Predictions of a model fitted to DFT for real and hypothetical materials (not first-principles results):

Task: estimate the ML-r2SCAN meta-GGA result for the Li2 Nb1 O6 Sb1(10-17) surface [R3, rhombohedral] (from the bulk band edges).
Answer: E_vac − E_VBM 8.03 eV

Q: What does ML-r2SCAN on a learned potential's paths give for N vacancy diffusion in Co1 Fe1 N3 Rh1 [C222₁, orthorhombic] (path: the easiest)?
A: The activation barrier for hopping is 1.38 eV.

Q: What does ML-r2SCAN+rVV10 give for amorphous Si64Se19Mg17 oxide (remark: a learned potential made the glass)?
A: The tensile modulus is 61 GPa.

Q: What does ML-r2SCAN+rVV10 give for Pnma FeB(210) on Pm-3m MgPd(111) (remark: this method failed a lab check)?
A: The interface separation energy is 2.86 J m⁻².

Task: estimate the ML-r2SCAN meta-GGA result for amorphous tantalum barium yttrium aluminum oxide (Ba/(Ta+Ba+Y+Al) = 0.23, Y/(Ta+Ba+Y+Al) = 0.23, Al/(Ta+Ba+Y+Al) = 0.2) (remark: a learned potential made the glass).
Answer: ε(0) 14.9

Task: estimate the ML-HSE06 with spin–orbit coupling result for the InP/InAlAs (In content 31.25%) heterojunction, pseudomorphic on ZnSe₀.₅Te₀.₅(001) (remark: this method failed a lab check).
Answer: electron barrier from InP into In₀.₃₁₂₅Al₀.₆₈₇₅As 0.53 eV

Q: What does ML-HSE06 hybrid DFT give for the (10-1) surface of BiS₂ (bismuth disulfide) [P2₁, monoclinic] (from the bulk band edges)?
A: The E_vac − E_VBM is 5.60 eV.

Q: What does ML-r2SCAN, without spin-orbit coupling, averaged at 300 K, over all directions give for BeSiN₂ (beryllium silicon nitride) [I-42d, tetragonal]?
A: The mean hole effective mass mh* is 1.19 m_0.